Tl$_2$NiMnO$_6$ (Imm2, No. 44); ML-r2SCAN+U (remark: without LO-TO splitting); ω$_{max}$(Γ): 632 cm⁻¹